Within ML-r2SCAN+rVV10, the (011) face of ordered BaTe0.75Se0.25 (Pmmm, no. 47) (from the bulk band edges) is found to have an IP of 4.6 eV.
The (010) face of Sr2GeTe2S2 (Ama2, no. 40) (from the bulk band edges) was studied in ML-HSE06, where its IP equals 4.4 eV.
Within ML-r2SCAN, the (110) face of K2HgO2 (I4/mmm, no. 139) (from the bulk band edges) is found to have an IP of 4.4 eV.
Within ML-r2SCAN, the (010) face of CaTiN2 (Pmmn, no. 59) (from the bulk band edges) is found to have an IP of 4.1 eV.
The (121) surface of Lu2TiO5 (I-4) (from the bulk band edges) was studied in ML-HSE06, where its IP equals 7.5 eV.
Within ML-r2SCAN, the (100) face of AgCdAlTe3 (Cc, no. 9) (from the bulk band edges) is found to have an IP of 5.2 eV.
The (010) face of Rb2CdH4 (Pnma, no. 62) (from the bulk band edges) was studied in ML-r2SCAN, where its IP equals 5.1 eV.
The (100) face of SrGa2Se4 (Pna2_1, no. 33) (from the bulk band edges) was studied in ML-r2SCAN, where its IP equals 5.8 eV.
Within ML-HSE06, the (001) surface of K4ThW4O16 (I41/a) (from the bulk band edges) is found to have an IP of 8.4 eV.
The (10-1) face of LiSrBO3 (P2_1/c, no. 14) (from the bulk band edges) was studied in ML-r2SCAN, where its IP equals 5.2 eV.
Within ML-HSE06, the (112) face of Cs2Cd3S4 (P4_2/mcm, no. 132) (from the bulk band edges) is found to have an IP of 5.4 eV.
Within ML-r2SCAN, the (101) surface of Al2BAs (I-42d) (from the bulk band edges) is found to have an IP of 4.9 eV.
Within ML-r2SCAN+U, the (010) surface of HgTiO3 (P-1) (from the bulk band edges) is found to have an IP of 6.9 eV.
The (10-14) face of AlRhF6 (R-3, no. 148) (from the bulk band edges) was studied in ML-r2SCAN, where its IP equals 8.9 eV.
The (10-11) face of BaBeCaCdGe2O8 (P3m1, no. 156) (from the bulk band edges) was studied in ML-HSE06, where its IP equals 6.6 eV.
Within ML-HSE06, the (001) face of InOF (P2_1/c, no. 14) (from the bulk band edges) is found to have an IP of 8.9 eV.